A machine-learned model estimated all of the following values to approximate the stated functional; they are not calculations or measurements. Some random noise has been added.

Entry for the V<sub>Zn</sub>–Se<sub>Te</sub> pair in cubic zinc telluride: ML-estimated HSE E<sub>bind</sub> for neutral defects (energy released on pairing) = 0.29 eV.
Note that the ML-estimated r²SCAN work of separation for an interface holding an amount of Cl equivalent to 0.45 ML between Ru(0001) and X1 oxyorthosilicate-structured La2SiO5(-101) (remark: not checked against measurements) is 0.16 J/m^2.
Property: work of separation (relaxed, with the impurity staying on whichever surface gives the lower energy); system: Co(0001) on molybdenum disilicide-structured MoSi2(001) with 0.50 ML of H where the two meet (remark: not checked against measurements); ML-estimated r²SCAN value: about 3.0 J/m^2.
System: Al occupying one Ge site at the interface that Ge(001) forms with Er3Si5 (AlB2 type with ordered vacancies) (remark: an idealized interface); functional: ML-estimated r²SCAN; bulk-to-interface transfer energy (dopant energy at the best interface site minus that in the semiconductor): -0.91 eV.
Using ML-estimated r2SCAN+rVV10, we find that the work of separation after relaxation for Cr(110) deposited over B impurities at 1.1e15 cm⁻² on N-terminated antiperovskite-structured Ti3AlN(001) (remark: this method has passed no lab check, and failed one on pairs that react) is 4.1 J/m^2.
In the case of a defect pair of substitutional hafnium and interstitial silver in elemental silicon-I, the binding energy (positive if they attract) (between neutral defects) from ML-estimated HSE is about 1.8 eV.
Modelling Ge on B's site next to interstitial Zn in BN (F-43m) with ML-estimated HSE, one finds that the E_bind (neutral pair from neutral constituents, energy cost of separating the pair) is -0.1 eV.
Note on the vacancy-centred MgZn3V cluster in silicon-I: full dissociation energy (cost of separating the cluster into a vacancy and individual dopants, all neutral) with ML-estimated HSE is 6.7 eV.
